Machine-learning estimates, not calculations

Task: estimate the surrogate r²SCAN+rVV10 result for Pnma SrCaSn(001) on P4/nmm SnO(001).
Answer: interfacial work of separation 0.5 J/m²

Q: What does surrogate r²SCAN+rVV10 give for C2/m Nb₆C₅ (111̄) deposited on Im3̄m Ta (110)?
A: The interfacial work of separation is 4.5 J/m².

Task: estimate the surrogate r²SCAN+rVV10 result for Pm3̄m PdCu₃ (110) deposited on Fm3̄m YB₁₂ (111).
Answer: interfacial work of separation 3.8 J/m²

Task: estimate the surrogate r²SCAN+rVV10 result for F4̄3m InAs (110) deposited on Pnnm RuSb₂ (010).
Answer: interfacial work of separation 1.2 J/m²

Q: What does surrogate r²SCAN+rVV10 give for Pnma PtGe (001) deposited on R3̄c InF₃ (011̄2) (remark: this method failed a lab check: work of separation)?
A: The interfacial work of separation is 0.7 J/m².

Q: What does surrogate r²SCAN+rVV10 give for Fm-3m MgO(100) on P42/mnm ZnF2(101)?
A: The interfacial work of separation is 0.7 J/m².

Task: estimate the surrogate r²SCAN+rVV10 result for Im3̄m Nb (110) deposited on R3̄c LaCuO₃ (101̄4).
Answer: interfacial work of separation 5.8 J/m²

Q: What does surrogate r²SCAN+rVV10 give for R3̄m KTbS₂ (101̄1) deposited on P4₂/mnm TiO₂ (100)?
A: The interfacial work of separation is 0.4 J/m².

Task: estimate the surrogate r²SCAN+rVV10 result for Pm-3m Ba3SnO(110) on R-3m Y2C(0001).
Answer: interfacial work of separation 0.6 J/m²

Q: What does surrogate r²SCAN+rVV10 give for Im3̄m Ta (100) deposited on Pmn2₁ Cu₂HgSiSe₄ (010) (remark: this method failed a lab check: work of separation)?
A: The interfacial work of separation is 2.9 J/m².

Q: What does surrogate r²SCAN+rVV10 give for I4/mcm Ta₂Ni (110) deposited on I4/mmm Nd₂O₂Te (103) (remark: this method failed a lab check: work of separation)?
A: The interfacial work of separation is 2.1 J/m².

Task: estimate the surrogate r²SCAN+rVV10 result for Cmcm ScGe (010) deposited on R3̄m NiCl₂ (0001) (remark: this method failed a lab check: work of separation).
Answer: interfacial work of separation 0.4 J/m²